Properties predicted by machine learning

Calculations on a crystalline Nb3CuC4 gate electrode on a-ZrO2, interfacial oxygen 2 nm⁻² with ML-DFT (r2SCAN) (remark: a learned potential made the glass; this method failed a lab check) yield an EWF of 3.82 eV.
Calculations on largely disordered Lu3Pd on amorphous HfO2 with 4.5 O/nm² between them with ML-DFT (r2SCAN) (remark: a learned potential made the glass; this method failed a lab check) yield an EWF of 3.38 eV.